Rough figures, taken from calculations and perturbed at random

| compound | space group | system | functional | remark | result |
|---|---|---|---|---|---|
| C-type Y2O3 | - | Ge on the Y site next to Hf on the Y site | approximate HSE06 | some electrons of Ge_Y(-2) may be the host's own | stabilization energy of the pair in Ge_Y(-2) + Hf_Y(0) → Ge_Y–Hf_Y(-2) 0.5 eV |
| diamond | - | Be at a C site paired with a H_i interstitial | approximate HSE06 | - | binding energy (positive if they attract) (Be_C(-1) + H_i(0) → Be_C–H_i(-1)) 4.46 eV |
| hexagonal GaN | - | interstitial N in the first coordination shell of a single Mn atom replacing Ga | approximate HSE06 | - | neutral complex dissociation energy 2.39 eV |
| HfZrO4 | Pc | complex of carbon replacing an oxygen atom and tantalum at a hafnium site, an ordered alloy | approximate HSE06 | - | pair binding energy (C_O(-2) + Ta_Hf(+1) → C_O–Ta_Hf(-1)) 1.41 eV |
| monoclinic HfO2 | - | C_O substitution paired with a hydrogen atom at an interstitial site | approximate HSE06 | - | complex binding energy, C_O(-2) + H_i(-1) → C_O–H_i(-3) -0.7 eV |
| CuAu-type InGaAs2 | - | Be occupying one Ga site and a single Be atom replacing Ga on neighbouring sites, an ordered alloy | approximate HSE06 | Be_Ga–Be_Ga(-2) can rearrange into a lower defect | binding energy in the neutral charge state 0.08 eV |
| corundum (Al2O3) | - | single O vacancy adjacent to Ca substituting for Al | approximate HSE06 | - | fixed-charge binding energy for Ca_Al(-1) + v_O(+1) → Ca_Al–v_O(0) 1.81 eV |
| zinc-blende InP | - | Si substituting for In beside a S atom occupying a P site | approximate HSE06 | - | neutral complex dissociation energy -0.38 eV |
| 4H-SiC | - | O at a C site paired with a N interstitial | approximate HSE06 | O_C–N_i(0) can rearrange into a lower defect; O_C–N_i can rearrange into a lower defect; N_i can rearrange into a lower defect | binding energy, neutral complex from neutral partners 3.03 eV |
| beta-Ga2O3 | - | Ge on Ga's site next to Ti on Ga's site | approximate HSE06 | - | binding energy in the neutral charge state -0.37 eV |
| monoclinic ZrO2 | - | Mg replacing a Zr atom next to Sc on the Zr site | approximate HSE06 | the host may rearrange around Mg_Zr–Sc_Zr(0); the host may rearrange around Mg_Zr(+2); the host may rearrange around Sc_Zr(+1) | binding energy with the Fermi level at the host's own trapped hole's level 0.43 eV |
| diamond cubic Si | Fd-3m | 1NN complex of C on the Si sublattice with a single N interstitial | approximate HSE06 | - | binding energy (positive if they attract) (C_Si(0) + N_i(+1) → C_Si–N_i(+1)) 0.94 eV |
| wurtzite AlN | - | nearest-neighbor pair of carbon in place of one nitrogen atom and carbon in place of one nitrogen atom | approximate HSE06 | - | binding energy associated with C_N(-1) + C_N(0) → C_N–C_N(-1) 0.18 eV |
| germanium | - | 1NN complex of an empty Ge lattice site with the Sn-on-Ge substitution | approximate HSE06 | - | neutral-state association energy 1.42 eV |
| β-Si3N4 | - | one Si atom in place of a host N atom next to one O atom in an interstitial position | approximate HSE06 | Si_N–O_i can rearrange into a lower defect | neutral binding energy 3.88 eV |
| rutile GeO2 | P42/mnm | complex of fluorine substituting for oxygen and an antimony atom occupying a germanium site | approximate HSE06 | - | neutral-state association energy -0.08 eV |
| bixbyite In2O3 | - | Hf substituting for In paired with an extra, interstitial O atom | approximate HSE06 | - | fixed-charge binding energy for Hf_In(+1) + O_i(+1) → Hf_In–O_i(+2) 0.12 eV |
| BN | F-43m | O on N's site next to Si on B's site | approximate HSE06 | - | binding energy (positive if they attract) (O_N(-1) + Si_B(+1) → O_N–Si_B(0)) 1.93 eV |
| zinc-blende SiGe | F-43m | first-neighbour pair formed by P on the Ge sublattice and one B atom in place of a host Si atom, an ordered alloy | approximate HSE06 | B_Si–P_Ge(0) can rearrange into a lower defect; B_Si(-1) can rearrange into a lower defect | binding energy (positive if they attract) (between neutral defects) 1.73 eV |
| rhombohedral LaAlO3 | - | Ca on La's site next to F on O's site | approximate HSE06 | - | binding energy of the complex formed via Ca_La(0) + F_O(+1) → Ca_La–F_O(+1) 0.23 eV |
| rutile TiO2 | - | F in place of one O atom next to a vacancy on the O site | approximate HSE06 | sensitive to the host's soft mode | reaction energy gain for F_O(0) + v_O(0) → F_O–v_O(0) -0.12 eV |
| wurtzite BeO | - | one H atom in an interstitial position immediately neighbouring the Li-on-Be substitution | approximate HSE06 | - | defect-pair binding energy for Li_Be(-1) + H_i(+1) → Li_Be–H_i(0) 1.04 eV |
| zinc-blende GaSb | - | substitutional Si on the Sb site directly beside the Zn_Ga substitutional defect | approximate HSE06 | - | binding energy (Fermi level at the valence band's top) -0.58 eV |
| 2H-WS2 | P63/mmc | H_i defect and a single O atom replacing S on neighbouring sites | approximate HSE06 | - | binding energy (positive if they attract) (O_S(0) + H_i(0) → O_S–H_i(0)) 0.84 eV |
| 2H-MoS2 | P63/mmc | S monovacancy as a nearest neighbour of a vacant Mo site | approximate HSE06 | - | binding energy (positive if they attract) (Fermi level at the valence band's top) 1.97 eV |
| low quartz (SiO2) | - | first-neighbour pair formed by an extra K atom between lattice sites and C substituting for Si | approximate HSE06 | - | binding energy associated with C_Si(+1) + K_i(+1) → C_Si–K_i(+2) -0.11 eV |